Estimates, from a fitted model

# ML-estimated modulus of compression [GPa]; ML-estimated enthalpy of formation ΔH_f [eV per atom]
Ho₂O: 90 -2.1
CaAl₉Er: 73 -0.24
ErPtS: 120 -1.5
SnMoO₄: 200 -1.9
NbN0.9145As0.0795: 280 -1.1
CAlGe: 130 0.00
Mn₃Na₂O₂₂P₆Te: 72 -2.3
P₂Pt₃Se₈: 22 -0.29
ScAl₃(BO₃)₄: 190 -3.2
ZnSiCl₆: 12 -1.4
Y₂AlCu₉: 110 -0.25
NaRbFe₂F₈: 46 -2.8
CsZnF3: 43 -2.9
Mn₂Os₂O₇: 170 -1.5
Fe₁.₁Ni₁.₉P: 190 -0.46
nickel orthotitanate (Ni₂TiO₄): 180 -2.1
Bi₃SeBr: 35 -0.31
Y₃B₄Ge₄Cu₆: 130 -0.47
Ga4SiC4: 150 0.07
PtCo₂: 220 -0.10
Pb₃O: 45 -0.48
AlVSe₄ (P2₁/c): 23 -0.78
Cd₂Sn: 46 -0.01
Cu₂.₄Co₀.₆N₀.₉₈O₀.₀₅: 140 0.12
FePbClO₂: 60 -1.5
AgFe(SeO₄)₂ (C2/m): 54 -0.9
FeNiSn: 120 -0.13
Mg₀.₀₉Fe₀.₉₁O: 160 -1.6
BiFeAsO₀.₈Cl₀.₂: 58 -0.61
Mg₄Fe₃Se₄P₂: 55 -0.9
Sr3Lu2Cr2Mo3O18: 100 -2.8
Re₃Sb₄: 110 0.03